# Values estimated by a neural network for known or invented materials (not simulated directly)

With ML-r²SCAN+rVV10, we obtain for Sr3Ca2Ga3Ge2Pt10 (space group Cm) a compression modulus of 107 GPa. With an ML model of a dielectric-dependent hybrid + spin-orbit coupling, we obtain for the interface of PbZr0.25Sn0.75O3 with BaSnO3 on Ba0.5Ca0.5HfO3(001) (remark: this method failed a lab check) a valence band step from BaSnO3 to PbZr0.25Sn0.75O3 of 1.04 eV. With ML-DFT (r2SCAN), we obtain for the (100) surface of Sr2MgZn3Ge4 (space group P-4m2) a workfunction of 3.72 eV. With ML-r²SCAN+D3, we obtain for amorphous Ge0.19Si0.15Te0.23Se0.43 (remark: a learned potential made the glass) an energy of formation of -0.18 eV/atom. With ML-r²SCAN and r²SCAN+rVV10, we obtain for Sr2HfFe3S7 (space group Pnma) a high-frequency dielectric constant of 7.99. With ML-DFT-PBEsol, we obtain for SmW2Si2 (space group I4/mmm) a compression modulus of 170 GPa. With ML-DFT (r2SCAN), we obtain for SmSi3P2AuS12 (space group Pnma) (T = 300 K) a lattice thermal conductivity without isotope scattering of 0.91 W/m-K. With ML-r²SCAN+rVV10, we obtain for LuYS3 (space group Pnma) a compression modulus of 82 GPa. With ML-DFT (r2SCAN), we obtain for La4B3Si (space group Pmm2) a compression modulus of 51.5 GPa. With ML-DFT (r2SCAN), we obtain for Y2AlSi (001) (space group P21/m) a workfunction of 2.43 eV. Calculations on Pnma ZrPtGe(100) on Fddd TiSi2(010) with ML-r²SCAN+rVV10 (remark: this method failed a lab check) yield an ideal work of separation of 3.60 J/m2. Calculations on the interface of In0.4375Al0.5Ga0.0625P with GaAs0.5625Sb0.4375 on InP(001) with ML-HSE06 + spin-orbit coupling (remark: this method failed a lab check) yield a valence band step from GaAs0.5625Sb0.4375 to In0.4375Al0.5Ga0.0625P of -0.89 eV. With ML-DFT (r2SCAN), we obtain for Ba2Pd6AlSb (space group R-3m) a G-modulus of 22.0 GPa. With ML-DFT (r2SCAN), we obtain for Y4VTe3As2 (space group Cmmm) (remark: without LO-TO splitting) a highest optical phonon frequency at Γ of 236 1/cm. With ML-hybrid DFT (HSE06), we obtain for a vacancy on the sulfur sublattice (VS) in MgSc2S4 thiospinel (remark: further charges may be stable) a (+1/0) thermodynamic transition level above the valence band edge of 2.47 eV. Calculations on the CaH2(100) (Pnma)/Si(100) (Fd-3m) heterointerface with ML-r²SCAN+rVV10 with HSE06 band edges yield a valence band step from Si to CaH2 of -1.80 eV. Calculations on Li6Nb4Mn5H30 (space group I-4) with ML-DFT-PBEsol yield a compression modulus of 109 GPa. Calculations on the interface of β-Al0.5In0.5GaO3 with β-Al1.25In0.5Ga0.25O3 on β-AlIn0.5Ga0.5O3(−201) with an ML model of a dielectric-dependent hybrid + spin-orbit coupling (remark: this method failed a lab check) yield a conduction band step from β-Al0.5In0.5GaO3 to β-Al1.25In0.5Ga0.25O3 of 0.50 eV. With ML-DFT (r2SCAN), we obtain for amorphous In0.13Ge0.15Se0.61S0.11 (remark: a learned potential made the glass) a static relative permittivity of 10.9. With ML-hybrid DFT (HSE06), we obtain for MgTi2Pb2W2O13 (space group P-62c) (remark: without LO-TO splitting) a highest optical phonon frequency at Γ of 919 1/cm. With ML-r²SCAN+rVV10, we obtain for a Hf3Ge(100) (P42/n)/SrSb2O6(10-11) (P-31m) stack (remark: this method failed a lab check) an ideal work of separation of 4.63 J/m2. Calculations on V2S3 (space group P21/m) with ML-r²SCAN+rVV10 yield a G-modulus of 51 GPa. Calculations on Cu3Au(111) on TiO2(001) (brookite structure) with ML-r²SCAN+rVV10 with HSE06 band edges yield an electron barrier height of 0.59 eV. With ML-r²SCAN and HSE06, we obtain for AgGeF6 (space group P-1) an ε_s of 5.85.